Calculated results with some random noise added

{"formula": "4H-SiC", "case": "Al on Si's site next to interstitial O", "xc": "approximate HSE06", "complex binding energy, Al_Si(0) + O_i(+1) → Al_Si–O_i(+1) [eV]": 1.05}